Ge8Se7S (P-1), (001) surface | ML-r2SCAN+rVV10 | ionization energy: 5.02 eV
AcPtSi3(1 3 1) slab (#65) | ML-r2SCAN meta-GGA | work function: 3.57 eV